Output of a DFT surrogate for materials that may not exist (not calculations).

| compound | symmetry | theory | Debye temperature of the mean phonon frequency [K] |
|---|---|---|---|
| Mg3P4 | Fdd2 | ML-r2SCAN meta-GGA | 480 |
| Ca2H6Sr | Immm | ML-r2SCAN meta-GGA | 1215 |
| BaCu2S3SeSi | P6_3 | ML-r2SCAN+rVV10 | 384 |
| YbGa5NiC3 | C2/m | ML-r2SCAN meta-GGA | 552 |
| B2FeO6Sr2 | P-1 | ML-r2SCAN+U | 877 |
| CaMg4Te5 | Cmc2_1 | ML-r2SCAN meta-GGA | 285 |
| Ga2O12Si4 | P-1 | ML-r2SCAN+rVV10 | 995 |
| ordered AlP0.5As0.5 | P-4m2 | ML-r2SCAN+rVV10 | 530 |